| Compound | Space group | Functional | Remark | Predicted band gap [eV] |
|---|---|---|---|---|
| Pd4Cu3 | I4/mmm | ML-DFT-r2SCAN | - | 0.00 |
| Sc2AlH2 | P-3m1 | ML-DFT-r2SCAN | - | 0.00 |
| SmAgP2 | P4/nmm | ML-DFT-r2SCAN | 4f levels left out | 0.00 |
| ordered Mo0.25W0.75N2 | Cmce | ML-DFT-r2SCAN | - | 0.21 |
| Hf3Nb4N8 | P63/mmc | ML-DFT-r2SCAN | - | 0.00 |
| Ti2IrSi2 | P4/mbm | ML-DFT-r2SCAN | - | 0.00 |
| La5AlBi2 | Pbam | ML-r2SCAN+rVV10 | - | 0.00 |
| (NH4)4(H6TeO6)2(P4O12)·2H2O | P-1 | ML-r2SCAN+rVV10 | - | 4.61 |
| ordered GeTe0.5S0.5 | R3m | ML-r2SCANh | - | 0.74 |
| ZnNbRhMg | Pmmm | ML-DFT-r2SCAN | - | 0.00 |
| Ca3Cr2N6 | I4/mmm | ML-DFT-r2SCAN | - | 0.00 |
| NaCr5O3 | P-3m1 | ML-DFT-r2SCAN | - | 0.00 |
| CeYH4C2I5 | P-6m2 | ML-r2SCAN+rVV10 | - | 0.27 |
| BaGeS4 | P21/c | ML-DFT-r2SCAN | - | 2.39 |
| SrNdAlGeO6 | R3 | ML-DFT-r2SCAN | 4f levels left out | 4.53 |
| Rh2TaGe | Fm-3m | ML-DFT-r2SCAN | - | 0.00 |
| Cs2LaGdS4 | P-3m1 | ML-r2SCAN+rVV10 | - | 2.62 |
| KPdGa2 | P4/nmm | ML-r2SCAN+rVV10 | - | 0.00 |
| Li2Ge | P-3m1 | ML-DFT-r2SCAN | - | 0.00 |
| CaNi2N2 | I41/amd | ML-DFT-r2SCAN | - | 0.07 |
| KNaAl2Te4 | C2 | ML-TASK | - | 3.40 |
| EuMn3Nb6Bi2P8 | Amm2 | ML-r2SCAN+rVV10 | - | 0.00 |
| Na2NiFeO4 | P-1 | ML-DFT-r2SCAN | - | 0.40 |
| ErPdAl4 | Cmcm | ML-DFT-r2SCAN | 4f levels left out | 0.00 |